Values estimated by a neural network for possibly hypothetical materials (not calculations).

Within ML-r2SCAN+rVV10 with HSE06 band edges, ScBO3(10-14) with a BaTe(100) overlayer is found to have a valence band offset (BaTe relative to ScBO3) of 3.4 eV.
S hopping between interstitial positions in Li4US4 in C2/m, no. 12 (path: the easiest) was studied in ML-HSE06 on a learned potential's paths, where its migration barrier Em equals 0.7 eV.
Within ML-r2SCAN with HSE06 band edges, La replacing Ca in calcium hydride (CaH2) in Pnma, no. 62 (Δμ at the growth limit of lowest defect ΔHf) (remark: further charges may be stable) is found to have an energy of defect formation with the Fermi level at the gap centre of -0.5 eV.
Within ML-r2SCAN+U and HSE06, FeSc3O6 in R-3, no. 148 is found to have a static dielectric constant ε0 of 16.